Machine-learning estimates, not calculations

With surrogate HSE06, we obtain for Y on Hf's site next to interstitial Li in monoclinic HfO2 (P21/c) (remark: shallow levels aren't counted) a +1/0 thermodynamic level (from VBM) of 0.28 eV.

Calculations on interstitially diffusing Bi carrying total charge +1 in wurtzite GaN with ML-r2SCAN yield a migration barrier of 1.36 eV.

With ML-r2SCAN, we obtain for the interstitial Ni atom in charge state +3 in ZrO2 (monoclinic) an activation energy for migration of 3.31 eV.

Calculations on Y on Hf's site next to a vacancy of Zr in HfZrO4 (Pc) (an ordered alloy) with surrogate HSE06 (remark: shallow levels aren't counted) yield a -3/-5 charge-state transition energy above the VBM of 2.19 eV.

With ML-predicted HSE06, we obtain for interstitial Na beside Si replacing an As atom in zinc-blende GaAs a binding energy (positive if they attract) (between neutral defects) of 1.73 eV.

With estimated HSE06, we obtain for a Ti atom occupying a Ga site paired with an extra, interstitial Cr atom in β-Ga2O3 (remark: shallow levels aren't counted) a thermodynamic +3/+2 level above the valence band of 2.42 eV.

Calculations on Cd on Si's site next to a vacancy of Si in β-Si3N4 with estimated HSE06 (remark: shallow levels aren't counted) yield a transition level above valence band (-3/-4) of 2.75 eV.

With estimated HSE06, we obtain for the 0 state of Mn on Ge moving with a neighbouring V_Ge in Ge (diamond-cubic) a migration barrier of 0.94 eV.

With surrogate HSE06, we obtain for a nearest-neighbor pair of a vacant Si site and Bi replacing a C atom in 4H-SiC (P63mc) a binding energy (positive if they attract) (Bi_C(+1) + v_Si(0) → Bi_C–v_Si(+1)) of 4.44 eV.

Calculations on Zn_i with charge +2 in AlAs (F-43m) (zinc-blende) with ML-predicted r2SCAN yield a migration enthalpy of 0.51 eV.

Calculations on S on Se's site next to interstitial F in bulk 2H-WSe2 with ML-HSE06 yield a Fermi-level-dependent binding energy at the valence band's top of 0.11 eV.

With ML-estimated HSE06, we obtain for a complex of an Al atom occupying a Ti site and a Fe_i interstitial in anatase TiO2 (I41/amd) a binding energy of the complex formed via Al_Ti(-1) + Fe_i(+2) → Al_Ti–Fe_i(+1) of 0.5 eV.

Calculations on migration of interstitial chromium in BN (F-43m) (zinc-blende, charge +1) with estimated r2SCAN yield a migration enthalpy of 2.15 eV.

With ML-estimated r2SCAN, we obtain for I_O bound to a nearest-neighbour O vacancy in the +3 charge state in rutile GeO2 a migration barrier of 2.9 eV.

With ML-predicted HSE06, we obtain for vacancy-assisted W on Zn sites (with V_Zn) [+2] in zinc-blende ZnTe a migration barrier of 1.9 eV.

With surrogate HSE06, we obtain for substitutional Nb on the Al site as a nearest neighbour of one O atom in place of a host N atom in wurtzite AlN (remark: shallow levels aren't counted) a transition level above valence band (+2/+1) of 2.89 eV.